Estimates for ideal, clean interfaces

Q: What does ML-estimated r2SCAN+rVV10 give for orthorhombic Pd3Te2 (010) on a cubic PbTiO3 (100) substrate (remark: this method failed a lab check: work of separation)?
A: The work of separation is 1 J/m².

Task: estimate the ML-estimated r2SCAN+rVV10 result for cubic TmMg (100) on a cubic Ar (100) substrate (remark: this method failed a lab check: work of separation).
Answer: work of separation 0.2 J/m²

Q: What does ML-estimated r2SCAN+rVV10 give for tetragonal Pt3Ge (112) on a monoclinic Ca3WO6 (10-1) substrate (remark: this method failed a lab check: work of separation)?
A: The work of separation is 1.5 J/m².

Task: estimate the ML-estimated r2SCAN+rVV10 result for I4/mmm Dy2O2Te(102) on I-42d CuBSe2(110).
Answer: work of separation 0.6 J/m²

Task: estimate the ML-estimated r2SCAN+rVV10 result for orthorhombic Mo2C (010) on a hexagonal BeO (0001)B substrate (remark: this method failed a lab check: work of separation).
Answer: work of separation 1.7 J/m²

Task: estimate the ML-estimated r2SCAN+rVV10 result for cubic TiTc (111) on a cubic Pd13Te3 (111) substrate.
Answer: work of separation 5.1 J/m²

Q: What does ML-estimated r2SCAN+rVV10 give for Rh (001) on Ta-terminated Ta2B (001) (remark: this method has passed no lab check, and failed one on pairs that react)?
A: The work of separation is 6.1 J/m².

Q: What does ML-estimated r2SCAN+rVV10 give for rhombohedral RbTmO2 (0001) on a cubic Rb2Se (111) substrate?
A: The work of separation is 0.5 J/m².